Surrogate-model predictions

Formula & Functional & Remark & Ideal work of separation [J m⁻²] \\
\hline
Pm-3m NdCd(110) on Cmc21 Ge2ON2(110) & ML-predicted r2SCAN+rVV10 & this method failed a lab check: work of separation & 2.54 \\
Pm-3m Ti3AlC(100) deposited on Pm-3m LaZn(110) & ML-predicted r2SCAN+rVV10 & - & 2.56 \\
P21/m NbSe3(001) on Pm-3m TiRu(110) & ML-predicted r2SCAN+rVV10 & - & 2.66 \\
Fd-3m SrPd2(111) deposited on Pnma LaRhO3(110) & ML-predicted r2SCAN+rVV10 & this method failed a lab check: work of separation & 2.72 \\